Estimated by a model fitted to DFT

cubic boron phosphide (110)/rhombohedral barium titanate (11$\bar{2}$0) / estimated r2SCAN+rVV10 / work of separation 1.6 J/m²